tetragonal MgH4As2O8 in I-42d
functional: ML-evGW0
estimated band gap: 8.2 eV

non-crystalline Ga15As61Te24
functional: ML-r2SCAN+D3
remark: a learned potential made the glass
estimated gap without tail states: 1.2 eV